{"compound": "RuTeTaO6", "space_group": "P312", "method": "ML-r2SCANh", "electronic part of the relative permittivity (ε_el)": 5.90}
{"compound": "Al2AsS4", "space_group": "P4/nnc", "method": "ML-r2SCAN and PBEsol+U", "electronic part of the relative permittivity (ε_el)": 6.61}
{"compound": "YO2", "space_group": "C2", "method": "ML-r2SCAN", "electronic part of the relative permittivity at the r²SCAN level": 3.85}
{"compound": "TiRb2Si6O15", "space_group": "Cc", "method": "ML-HSE06", "electronic part of the relative permittivity (ε_el)": 2.49}
{"compound": "Rb6InP3", "space_group": "P1", "method": "ML-r2SCAN", "electronic part of the relative permittivity at the r²SCAN level": 5.64}
{"compound": "Ga3LiAs2Se2", "space_group": "P-4m2", "method": "ML-r2SCAN", "electronic part of the relative permittivity at the r²SCAN level": 8.0}
{"compound": "GeAs2Se6", "space_group": "R3", "method": "ML-HSE06", "electronic part of the relative permittivity (ε_el)": 9.4}
{"compound": "BiLi2Fr", "space_group": "Pmmn", "method": "ML-HSE06, on the structure from r2SCAN+rVV10", "ε_∞ (HSE06)": 7.03}
{"compound": "Mg3CdSi6SnAs12", "space_group": "P-1", "method": "ML-r2SCANh", "electronic part of the relative permittivity (ε_el)": 9.8}
{"compound": "AcMgRbO3", "space_group": "P2_13", "method": "ML-HSE06", "electronic part of the relative permittivity (ε_el)": 3.18}
{"compound": "ZnCdSiS4", "space_group": "I-4", "method": "ML-r2SCAN and r2SCAN+rVV10", "electronic part of the relative permittivity (ε_el)": 5.12}
{"compound": "Lu2O5Zr", "space_group": "Cmcm", "method": "ML-r2SCAN", "electronic part of the relative permittivity at the r²SCAN level": 3.73}
{"compound": "PNH2", "space_group": "Cmc2_1", "method": "ML-r2SCAN and r2SCAN+rVV10", "electronic part of the relative permittivity (ε_el)": 3.28}
{"compound": "AuCuF4", "space_group": "P-1", "method": "ML-r2SCAN", "electronic part of the relative permittivity (ε_el)": 3.94}
{"compound": "ordered Al0.75In0.25F3", "space_group": "Pm-3m", "method": "ML-HSE06", "electronic part of the relative permittivity (ε_el)": 1.88}
{"compound": "Hg2Ni3Ti3TeO13", "space_group": "Cm", "method": "ML-HSE06, on the structure from r2SCAN+U", "ε_∞ (HSE06)": 5.08}